Machine-learning estimates for possibly hypothetical materials (not first-principles results):

Within ML-r2SCAN+U and HSE06, Ag3O4Ti in C2/m is found to have an electronic permittivity of 7.07.
Within an ML model of the study of adsorption in HSE06 (starting from r2SCAN's structures), the (010) surface of Ir2La2Mg in Cmce is found to have an adsorption energy of H by HSE06 of -0.73 eV.
F on the Se site in Mg3Se2Te in Cc (under the most favorable growth conditions for the defect) was studied in ML-r2SCAN+rVV10 with HSE06 band edges (remark: further charges may be stable), where its formation energy with Fermi level in mid gap equals 1.12 eV.
Within ML-r2SCAN+rVV10, the TiN(100)/single-layer SnSe2 contact is found to have a unrelaxed work of separation of 1.16 J/m².
Within ML-DFT-HSE06, AlH8N4Na in P21/c is found to have an estimated band gap of 4.68 eV.
Within ML-DFT-r2SCAN, V3PdN2 in Pmc21 is found to have an estimated band gap of 0.00 eV.
AgNbO3/BaTi0.25Ge0.75O3 on Ba0.5Ca0.5SnO3(001) was studied in an ML model of a dielectric-dependent hybrid with spin–orbit coupling (remark: this method failed a lab check), where its hole barrier from the first layer into the second equals 0.54 eV.
MgSe4Sn2 in C2/m was studied in ML-r2SCAN+rVV10, where its bulk modulus equals 39.8 GPa.
Within ML-DFT-r2SCAN, sodium molybdate in Cm is found to have an electronic permittivity of 2.65.
a stack with a mixed oxide of niobium (75%) and cesium (25%) between amorphous SiO2 and amorphous HfO2 was studied in ML-DFT-r2SCAN (remark: a learned potential made the glass; this method failed a lab check; the HfO2 is largely crystalline), where its threshold shift equals -0.782 V.
Within ML-r2SCAN+rVV10 with HSE06 band edges, Sb2Te(0001) deposited on AlO2H(100) (remark: this method failed a lab check) is found to have an electron barrier of 4.11 eV.
Within ML-DFT-r2SCAN, Ba2HO6Pu in Fm-3m is found to have an energy of formation of -2.68 eV per atom.
Within ML-DFT-r2SCAN, CuIrLa3 in C2/m is found to have a plasma frequency of 2.39 eV.
The C_Se–Se_C double antisite in Au2CSe in Cmcm (charge: 0) was studied in ML-DFT-r2SCAN, where its energy to exchange two nearby atoms equals 4.18 eV.
Interstitial O in Al2BiFO4 in P32 was studied in ML-DFT-HSE06 (remark: further charges may be stable), where its transition level above valence band (+1/0) equals 1.01 eV.
Within ML-DFT-r2SCAN, AcRhSr in Pnma is found to have an estimated band gap of 0.00 eV.